Surrogate-model predictions

Q: What does surrogate r2SCAN give for the 0 state of S on interstitial sites in LiTaO3 (space group R3c) (rhombohedral)?
A: The energy barrier for diffusion (excluding formation) is 0.75 eV.

Q: What does ML-HSE06 give for B atom at an interstitial site carrying total charge 0 in SiGe (ordered zinc-blende)?
A: The migration barrier is 0.81 eV.

Q: What does ML-r2SCAN give for vacancy-assisted La on Ga sites (with V_Ga) in charge state -3 in Ga2O3 (space group C2/m) (β-phase)?
A: The diffusion barrier is 2.31 eV.

Q: What does ML-estimated r2SCAN give for the interstitial Cu atom in the 0 charge state in HfSiO4 (zircon-type)?
A: The migration barrier is 0.17 eV.

Q: What does ML-estimated HSE06 give for S_O–V_O pair carrying total charge -2 in HfO2 (polar orthorhombic)?
A: The migration energy is 3.24 eV.

Q: What does ML-predicted r2SCAN give for Pd migration by the interstitial mechanism in WS2 (space group P63/mmc) (bulk 2H, charge 0)?
A: The migration barrier is 0.96 eV.

Q: What does ML-predicted r2SCAN meta-GGA give for vanadium migration by the interstitial mechanism in SiC (space group F-43m) (3C, charge 0)?
A: The migration barrier is 2.27 eV.

Q: What does ML-predicted HSE06 give for migration of interstitial S in C (space group Fd-3m) (diamond-cubic, charge -2)?
A: The energy barrier for diffusion (excluding formation) is 3.71 eV.

Task: estimate the estimated r2SCAN result for Se_int [0] in wurtzite GaN.
Answer: migration energy 1.19 eV

Q: What does surrogate r2SCAN give for vacancy-mediated Au_Si (V_Si partner) in fluorite-type CoSi2?
A: The migration barrier is 1.71 eV.

Q: What does ML-predicted r2SCAN give for the Mn_Y-V_Y pair, q = +1 in YOF (rhombohedral)?
A: The migration barrier is 3.32 eV.

Q: What does surrogate r2SCAN give for the +1 state of the interstitial Br atom in CaF2 (space group Fm-3m) (fluorite-type)?
A: The diffusion barrier is 1.19 eV.

Task: estimate the ML-predicted r2SCAN result for interstitially diffusing Se, q = +6 in Y2O3 (space group Ia-3) (bixbyite).
Answer: kinetic barrier to long-range diffusion 2.63 eV

Task: estimate the ML-predicted r2SCAN result for N(Si) diffusing via V(Si) in NiSi (space group Pnma) (orthorhombic).
Answer: migration barrier 1.79 eV

Task: estimate the ML-estimated r2SCAN result for Cl_O with a neighbouring V_O carrying total charge +1 in bixbyite Sc2O3.
Answer: kinetic barrier to long-range diffusion 2.77 eV

Q: What does ML-estimated r2SCAN give for interstitial Y atoms in charge state +3 in germanium?
A: The long-range migration barrier is 1.33 eV.